compound; functional; remark; work of separation [J/m²]
film of Sb(0001) on TiSi2(001) (C54 structure); ML-r2SCAN+rVV10; this method failed a lab check; 0.96
film of Tl(0001) on Ta-terminated Ta2B(001) (CuAl2 type); ML-r2SCAN+rVV10; this method failed a lab check; 2.24
film of Fe(110) on NbB(111) (CrB type); ML-r2SCAN+rVV10; this method failed a lab check; 4.60
film of Ir(111) on Ta2O5(111) (B-type pentoxide type); ML-r2SCAN+rVV10; this method failed a lab check; 1.23
film of Cr(110) on CaSnO3(001) (orthorhombic perovskite type); ML-r2SCAN+rVV10; this method failed a lab check; 3.35
TiAl(101) on TiSi(210) (FeB structure); ML-r2SCAN+rVV10; this method failed a lab check; 3.11
film of Ta(110) on TaB(111) (CrB type); ML-r2SCAN+rVV10; this method failed a lab check; 5.16
Cr(110) on WB(110) (α-MoB structure); ML-r2SCAN+rVV10; this method failed a lab check; 4.32
film of TiAl(101) on Na2O(111) (antifluorite type); ML-r2SCAN+rVV10; this method failed a lab check; 0.51
film of TiN(001) on BaF2(110) (fluorite type); ML-r2SCAN+rVV10; this method failed a lab check; 0.59
film of Sn(100) on Ta-terminated Ta2N(10−11) (ε-Fe2N type); ML-r2SCAN+rVV10; this method failed a lab check; 3.28
NiAl(110) on ZnWO4(010) (wolframite structure); ML-r2SCAN+rVV10; this method failed a lab check; 0.84